A fitted model's guesses (not first-principles results):

Hf<sub>5</sub>Ga<sub>3</sub> (space group No. 193) was studied in ML-DFT-r2SCAN, where its ε<sub>2</sub>^inter(1.5 eV) equals 23.5.